Machine-learning estimates, not calculations

According to surrogate HSE06 hybrid DFT, Mg_Al-Te_As in zinc-blende AlAs has a binding energy (isolated defects minus complex) for Fermi level at the valence band maximum of 0.61 eV.
At the ML-predicted HSE06 hybrid DFT level, Cu_i-K_i in Ge-I shows a binding energy (isolated defects minus complex) for neutral defects of 0.02 eV.
At the ML-predicted HSE06 hybrid DFT level, Sb_Ge-Zn_Ge in rutile GeO2 [P4_2/mnm] (remark: shallow levels aren't counted) shows an acceptor ionization energy (0/1-) of 0.89 eV.
According to ML-predicted HSE06 hybrid DFT, Sb on C's site next to W on Si's site in 4H-SiC [P63mc] has a binding energy (isolated defects minus complex) for (Sb_C–W_Si)^{1+} formed from Sb_C^{1+} + W_Si^{0} of 0.72 eV.
According to ML-predicted HSE06 hybrid DFT, P_Ge-Se_Si in zinc-blende Si0.5Ge0.5 [F-43m] (ordered arrangement of the alloy atoms) (remark: shallow levels aren't counted) has an acceptor ionization energy (0/1-) of 1.06 eV.
At the ML-HSE06 hybrid DFT level, B on Zr's site next to Ge on Hf's site in HfZrO4 [Pc] (an ordered alloy) shows a binding energy (isolated defects minus complex) for (B_Zr–Ge_Hf)^{0} formed from B_Zr^{0} + Ge_Hf^{0} of 0.53 eV.
At the estimated HSE06 hybrid DFT level, P_Hf-Zr_Hf in monoclinic HfO2 (remark: shallow levels aren't counted) shows a trap level Et − Ev (1+/1-) of 4.04 eV.
According to ML-estimated HSE06 hybrid DFT, Ti_Al-Be_i in alpha-Al2O3 [R-3c] has a binding energy (isolated defects minus complex) for (Ti_Al–Be_i)^{1-} formed from Ti_Al^{1-} + Be_i^{0} of 0.93 eV.
At the ML-predicted HSE06 hybrid DFT level, Lu_In-Na_In in cubic In2O3 shows a binding energy (isolated defects minus complex) for (Lu_In–Na_In)^{1-} formed from Lu_In^{0} + Na_In^{1-} of 0.16 eV.
According to ML-HSE06 hybrid DFT, Sb on Ga's site next to interstitial Mn in InGaZnO4 [P2/m] (an ordered alloy) has a binding energy (isolated defects minus complex) for neutral defects of 0.14 eV.
According to surrogate HSE06 hybrid DFT, a complex of a barium dopant on a boron site and a zinc dopant on a boron site in h-boron nitride [No. 194] (remark: shallow levels aren't counted) has a trap level Et − Ev (1-/2-) of 3.62 eV.
At the ML-estimated HSE06 hybrid DFT level, F diffusing interstitially in cubic GaSb [F-43m] (zinc-blende, charge state -1) shows a migration barrier of 0.85 eV.
At the estimated HSE06 hybrid DFT level, As on Ga's site next to F on N's site in wurtzite GaN [P63mc] shows a binding energy (isolated defects minus complex) for (As_Ga–F_N)^{4+} formed from As_Ga^{2+} + F_N^{2+} of -2.19 eV.
According to ML-estimated r2SCAN meta-GGA, C diffusing interstitially in tetragonal ZrSiO4 [I4_1/amd] (zircon-type, charge state +4) has a migration barrier of 1.92 eV.
According to ML-HSE06 hybrid DFT, Al_Ga-Nb_Ga in zinc-blende GaAs has a binding energy (isolated defects minus complex) for (Al_Ga–Nb_Ga)^{0} formed from Al_Ga^{0} + Nb_Ga^{0} of 0.03 eV.
At the ML-estimated HSE06 hybrid DFT level, Br migration by the interstitial mechanism in TiO2 [P42/mnm] (rutile, charge +3) shows a migration barrier of 1.21 eV.